These calculated values have been blurred a little, so none is exact

We ran approximate HSE06 hybrid DFT on the N_O–Sr_Hf complex in polar orthorhombic HfO2 (Pca2_1) and found that its (−/2−) level relative to the valence band maximum is 2.53 eV.